# Learned estimates of DFT results

At the ML model of the bands' velocities (r2SCAN, with PBEsol's spin-orbit correction) level, Ge4P3 in Pmmn shows a r2SCAN plasma frequency of 4.56 eV.